Crystal; Symmetry; Case; Functional; Remark; Result
SiGe(110)–HfRh interface; -; -; ML-r²SCAN; -; interface energy 0.20 J/m²
Sc2GeTe4; C2/m; -; ML-HSE06; -; predicted band gap 0.84 eV
Gd2Mg2CrCdO9; P2_1; -; ML-r²SCAN; -; energy of formation -2.72 eV/atom
MgPt3Sn5; P2/c; -; ML-r²SCAN; -; phonon-limited resistivity at 300 K 24.1 μΩ cm
AuRhS2; P63/mmc; -; ML-r2SCAN+rVV10; without LO-TO splitting; top optical phonon 446 cm-1
single-layer MoSi2N4 supported on Bi(01-12); -; -; ML-r2SCAN+rVV10 with HSE06 band edges; this method failed a lab check; electron barrier 0.38 eV
Pb3Bi2Te2Se4(0001); R-3m; -; ML-r2SCAN+rVV10; -; surface energy 0.16 J/m2
Mg4ZrN4; P-1; carbon on the nitrogen site (C(N)); ML-HSE06; further charges may be stable; transition level above valence band (0/-1) 1.22 eV
HfTiP2; P-3m1; -; ML-r2SCAN, quasi-harmonic to first order; -; mean linear thermal expansion at 300 K by r2SCAN 8.2 10⁻⁶/K
Pd14Te; P-1; -; ML-GGA-PBEsol; -; shear modulus 39.1 GPa
amorphous 57.5In2O3–25.2GeO2–17.3SnO2 (mol%); -; -; ML-r2SCAN+rVV10; a learned potential made the glass; formation energy -1.78 eV/atom
single-layer MoSi2N4 supported on Cd(0001); -; -; ML-r2SCAN+rVV10; -; unrelaxed work of separation 0.35 J/m²
Sc3AlB5; P-62m; -; ML-r²SCAN; without LO-TO splitting; top optical phonon 789 cm-1
La12RhIr6(2-1-16); R-3; -; ML-r²SCAN; -; work function 2.61 eV
calcium metatantalate (CaTa2O6); Cmcm; -; ML-r²SCAN; -; electronic permittivity 4.60
C8H8O2; P2/c; -; ML-r2SCAN+U; -; predicted band gap 3.15 eV
Ba5Sr2LiMgTa7(001); C222; -; ML-r²SCAN; -; work function 2.51 eV
amorphous 44.9Na2O–55.1SiO2 (mol%); -; -; ML-r2SCAN+rVV10; a learned potential made the glass; formation energy -2.57 eV/atom
KBaAsS4; P21/m; (10-1) surface, from the bulk band edges; ML-r2SCAN+rVV10; -; ionization energy 4.88 eV
ScAl4P5; Cmc21; -; ML-r²SCAN; -; mean lattice thermal conductivity with one isotope of each element at 300 K by the Boltzmann equation in r2SCAN 24.7 W/(m K)
Y4NiCu3(110); Pmm2; -; ML-r²SCAN; -; surface energy 1.15 J/m2
CdSn5Sb2; I-42m; -; ML-r²SCAN; -; phonon-limited resistivity at 300 K 68 μΩ cm
Cu2GeO4; I4_1/amd; paired Cu-on-Ge and Ge-on-Cu antisites, charge: 0; ML-r²SCAN; -; energy to exchange two nearby atoms 2.67 eV
a-Si0.68Al0.25Ti0.07O1.557N0.212; -; -; an ML model of a learned potential; -; density 2.48 g/cm³
In0.3125Al0.6875As0.3125P0.6875–In0.5625Al0.4375As heterointerface grown on GaAs(110); -; -; ML-HSE06 + SOC; this method failed a lab check; hole barrier from the first layer into the second -0.65 eV
V3Ga4Cu9N4(210); Pm-3m; -; ML-r²SCAN; -; surface energy 1.38 J/m2
Ba5Hf2N6; P-1; paired Ba-on-Hf and Hf-on-Ba antisites, charge: 0; ML-r²SCAN; -; energy to exchange two nearby atoms 2.51 eV
amorphous 73.9SiO2–13.6B2O3–9.1ZnO–3.4CaO (mol%); -; -; ML-r2SCAN+rVV10; a learned potential made the glass; formation energy -2.80 eV/atom
amorphous 86.4TiO2–13.6Nb2O5 (mol%); -; -; ML-r2SCAN with HSE06's shift; "a learned potential made the glass; this method failed a lab check"; predicted Tauc gap 4.03 eV
single-layer α-In2Se3 (octahedral In down) supported on Td-MoTe2; -; -; ML-r2SCAN+rVV10; -; unrelaxed work of separation 0.27 J/m²
AgSbO2; C2/c; (010) surface; ML-r²SCAN; -; ionization energy 5.09 eV
In0.875Al0.125P0.3125Sb0.6875–In0.8125Al0.1875P heterointerface grown on InP(001); -; -; ML-HSE06 + SOC; this method failed a lab check; hole barrier from the first layer into the second 1.22 eV